According to ML-r2SCAN+rVV10 with HSE06 band edges, antifluorite Li2O(111)/rhombohedral Bi2Se3(0001) has a VBM of Li2O relative to Bi2Se3 of 0.10 eV.

According to ML-r2SCAN meta-GGA, Ni2Sn in Pm-3m has an average linear thermal expansion coefficient at 300 K of 15.1 ×10⁻⁶ K⁻¹.

According to ML-r2SCAN meta-GGA, Fe2Ag3Pt15Se28 in F-43m, No. 216 has a shear modulus of 25.5 GPa.

At the ML-r2SCAN+rVV10 level, the (101) surface of Bi2MnTe4 in C2/m (from the bulk band edges) shows an ionization potential of 4.91 eV.

At the ML-r2SCAN meta-GGA level, the (100) surface of Cu3AsS3 in P213 shows a specific surface energy of 0.25 J m-2.

According to ML-r2SCAN meta-GGA, the (105) surface of Ca4ScAsS4 in I4/mmm, No. 139 has a specific surface energy of 0.61 J m-2.

According to ML-r2SCAN+rVV10 with HSE06 band edges, orthorhombic MgB7(001)/tetragonal AgGaS2(101) has a VBM of MgB7 relative to AgGaS2 of 0.34 eV.

At the ML-r2SCAN meta-GGA level, ZnTl3 in Pm-3m, No. 221 shows an enthalpy of formation of 0.13 eV/atom.

At the ML-r2SCAN meta-GGA level, a dilute Fe solute in Rh in Fm-3m shows an enthalpy of solution from the pure element of -0.39 eV.

At the ML-HSE06 hybrid DFT level, CaSF6 in R-3 shows an optical permittivity ε_opt of 2.11.

According to ML-r2SCAN+U, CdCr2(P2O7)2 in P21/c, No. 14 has an estimated Eg of 3.10 eV.

According to ML-HSE06 hybrid DFT, LiInZrSn2Ta2O13 in C2221, No. 20 has an estimated Eg of 4.44 eV.

According to ML-r2SCAN meta-GGA, Mg4ZnTe5 in P3m1, No. 156 has an enthalpy of formation of -0.95 eV/atom.

According to ML-r2SCAN with HSE06 band edges, H in an interstitial position in Ba2ScGa7SnSb9N in Cm, No. 8 (under the most favorable growth conditions for the defect) (remark: further charges may be stable) has a defect formation energy at mid-gap of 1.09 eV.

At the ML-r2SCAN+U level, Zn2CoTeO6 in R3 (remark: without LO-TO splitting) shows a highest phonon wavenumber at q = 0 (without LO–TO splitting) of 702 1/cm.

According to ML-r2SCAN+U, the (100) surface of Fr2Ni2Si2O7 in C2/m, No. 12 has a specific surface energy of 0.21 J m-2.

According to ML-r2SCAN+rVV10, bilayer TiMnSe4 (remark: this method failed a lab check) has a separation work of 0.332 J m-2.

At the ML-r2SCAN+rVV10 with HSE06 band edges level, Sb on Li's site in LiMgAlP2 in Pna21 (in the growth that favours it most) (remark: further charges may be stable) shows a defect formation energy at mid-gap of 1.85 eV.

According to ML-r2SCAN+rVV10, ZnIn3AsS4 in P1, No. 1 has an enthalpy of formation of -0.70 eV/atom.

At the ML-r2SCAN meta-GGA level, AgTaS3 in Pnma, No. 62 shows an optical permittivity ε_opt of 9.8.

At the ML-r2SCAN meta-GGA level, the (110) surface of NaHgAsO4 in Cmcm, No. 63 shows a specific surface energy of 0.47 J m-2.

According to an ML model of the study of a defect (r2SCAN, against HSE06's band edges), interstitial H in Ga8SbAs7 in F-43m (remark: further charges may be stable) has a mid-gap defect formation energy in the most favourable chemical-potential limit of 2.04 eV.

According to ML-r2SCAN with HSE06 band edges, Ge on Al's site in Al2SiO5 in Pnnm (remark: further charges may be stable) has a trap level Et − Ev (0/1−) of 4.89 eV.

According to ML-r2SCAN+rVV10, InGaTeS2 in P21, No. 4 has a hole eff. mass of 1.15 m0.

According to ML-r2SCAN meta-GGA, amorphous Ti41La23Si22Zr14 oxide (remark: a learned potential made the glass) has a total dielectric constant (electronic + ionic) of 19.4.

According to ML-r2SCAN meta-GGA, La5Ag4Zn in P4/mmm, No. 123 has a plasma energy of 4.08 eV.

According to ML-r2SCAN with HSE06 band edges, substitutional Fe on the Te site in Y2SnSiTe6 in Cmc21, No. 36 (under the most favorable growth conditions for the defect) (remark: further charges may be stable) has a defect formation energy at mid-gap of 2.70 eV.

At the ML-r2SCAN meta-GGA level, Sr2Ti10In4Pt15 in P4/mmm, No. 123 shows a plasma energy of 3.00 eV.

According to ML-r2SCAN meta-GGA, La6Ga7Ir3Pd2 in P-4m2, No. 115 has a plasma energy of 2.83 eV.

According to ML-r2SCAN+rVV10, Y8AuBi3Te4 in R-3m, No. 166 has an estimated Eg of 0.00 eV.

According to ML-HSE06 hybrid DFT, CaCo4CuSn3ClO10 in Pc has an estimated Eg of 2.14 eV.

According to ML-r2SCAN+rVV10 with HSE06 band edges, the trigonal boria-type B2O3(01−11)/Os(0001) interface has an n-type barrier height of 3.66 eV.